Throughout this document, values are a machine-learned model's estimates of what the named functional would produce, not calculations or measurements. Some random noise has been added.

Method: ML-predicted HSE; property: binding energy (positive if they attract) (between neutral defects); structure: a complex of a Sb atom occupying an O lattice site and Ta in an interstitial position in sinoite (disilicon dinitride oxide); value: 4.5 eV.
As for N_As–Te_As in zincblende AlAs, the Eb (neutral defects, positive if bound) with ML-predicted HSE comes out at 0.7 eV.
The value we adopt for the ML-predicted HSE binding energy of the complex (> 0 is attractive) for neutral defects of the Mn-B pair (MnGe–BGe) in zinc-blende SiGe (an ordered alloy) is 0.1 eV.
The entry for Cd on Al's site next to interstitial Ru in wurtzite AlN (P63mc) records the ML-predicted HSE binding energy (positive if they attract) (between neutral defects) as 4.5 eV.
The table lists the ML-predicted r²SCAN work of adhesion (energy per area to part the interface into relaxed surfaces, leaving the impurity where the energy is lower) for W(110) on Co-terminated CoSi(111) with 3.0 atoms/nm² of Cl between them (remark: not checked against measurements) as 1.7 J/m².
Note that the ML-predicted r²SCAN interfacial work of separation for a film of Ni(001) on rutile-structured TiO$_2$(110) with 9.1 atoms of Cl per square nanometre at the interface (remark: not checked against measurements) is 0.05 J/m².
In ML-predicted r2SCAN+rVV10, the relaxed separation energy per unit area associated with MoSi$_2$(001) coated with Re(0001), with 9.1e14 Mg atoms per square centimetre at the boundary (remark: this method has passed no lab check, and failed one on pairs that react) is 2.7 J/m².
Turning to Au(111) on Si-terminated La$_2$SiO$_5$(010) with N at 0.41 monolayer coverage between them (remark: not checked against measurements), the ML-predicted r²SCAN work of adhesion (energy per area to part the interface into relaxed surfaces, leaving the impurity where the energy is lower) amounts to 0.1 J/m².
Result for Ta substituting for Si paired with Te substituting for C in 4H-silicon carbide, ML-predicted HSE level, Eb for neutral defects (positive means attraction): 0.72 eV.
The ML-predicted HSE data give the pair binding energy for neutral defects (positive means attraction) for boron at the lanthanum position complexed with interstitial sulfur (B_La–S_i) in hexagonal La2O3 (P-3m1) as 1.4 eV.
Result for an interface between Ga$_{0.7}$La$_{0.3}$O$_{1.5}$ and Si(100) containing P on a host lattice site (remark: an idealized interface; a learned potential made the glass), ML-predicted r²SCAN level, bulk-to-interface segregation energy: about -0.5 eV.
For a defect pair of an interstitial vanadium atom and an interstitial Mo atom in tetragonal SrTiO₃, ML-predicted HSE gives the complex binding energy (> 0 is attractive) for neutral pair from neutral constituents as 2.4 eV.
Within the ML-predicted r2SCAN+rVV10 approximation, the relaxed adhesion energy (work per area to split the interface, minimized over which surface keeps the impurity) for the Ru(0001)-on-ε-TaN-structured TaN(11$\bar{2}$0) interface carrying C at 1/2 monolayer coverage (remark: this method has passed no lab check, and failed one on pairs that react) takes the value 2.92 J/m².
If ML-predicted HSE is used for F_Ge–Se_Ge in Ge, the resulting binding energy (positive if they attract) (between neutral defects) is 2.0 eV.
